# Surrogate-model predictions

Within ML-DFT-r2SCAN, BaCoIn4 in Pmma is found to have a mean imaginary part of the interband dielectric function from 800 to 2500 nm of 31.1. Ce$_{3}$Ti$_{2}$SnSb$_{3}$ in Cmcm was studied in ML-DFT-r2SCAN, where its elastic tensor component C$_{11}$ equals 122 GPa. Within ML-r²SCAN shifted to the HSE06 gap, Rb$_{2}$UTeO$_{7}$ in P2$_{1}$/c is found to have a limiting efficiency of a 0.5-micrometre-thick solar cell based on the direct absorption spectrum of 0.1 %. Within ML-DFT-r2SCAN, La$_{4}$Rh$_{3}$Ag in Pmm2 is found to have a minimum unscreened plasma energy over polarizations of 3.08 eV.